Estimated by a model fitted to DFT

compound & functional & remark & ideal work of separation [J/m^2] \\
\hline
P63/mmc Ti2AlN(0001) on Fd-3m LaNi2(110) & estimated r2SCAN+rVV10 & - & 3.9 \\
VNi₃(112) (I4/mmm)/Hf₂Si(101) (I4/mcm) & estimated r2SCAN+rVV10 & - & 4.3 \\
Ni₃C(01-12) (R-3c)/Na₃As(0001) (P6₃/mmc) & estimated r2SCAN+rVV10 & this method failed a lab check: work of separation & 1.8 \\
ScVO₄(100) (I4₁/amd)/LaOF(101) (P4/nmm) & estimated r2SCAN+rVV10 & - & 0.9 \\
R-3c Al2O3(0001) on P63mc PbI2(0001) & estimated r2SCAN+rVV10 & - & 0.4 \\
SrF₂(110) (Fm-3m)/InGaO₃(0001) (P6₃/mmc) & estimated r2SCAN+rVV10 & - & 1.1 \\
Cmcm Pd3S(001) on Fm-3m TiN(100) & estimated r2SCAN+rVV10 & - & 1.8 \\
PtSn₂(111) (Fm-3m)/MgO₂H₂(0001) (P-3m1) & estimated r2SCAN+rVV10 & this method failed a lab check: work of separation & 0.2 \\